Li$_3$AlTe$_2$O$_6$(AsO$_4$)$_2$ (P$\bar{1}$, triclinic) was studied in ML-r²SCAN, where its reflectance below the gap equals 0.09.